## largely disordered W3Ba on amorphous HfO2
ML-r²SCAN results
remark: a learned potential made the glass
W<sub>sep</sub> (unrelaxed): 2.84 J m-2

## hexagonal chromium gallium carbide (P6<sub>3</sub>/mmc), point defect v<sub>C</sub><sup>0</sup>, C-rich
ML-r²SCAN results
formation energy: 1.36 eV

## amorphous Co57La15B21Hf7
ML-r²SCAN results
remark: a learned potential made the glass; the modulus is about 15% above a fully relaxed glass's
E: 99 GPa

## RbH (100)/hexagonal MoTe<sub>2</sub> (0001) stack, fit 2
ML-r²SCAN+rVV10 results
remark: this method failed a lab check
work of separation W<sub>sep</sub>: 0.22 J m-2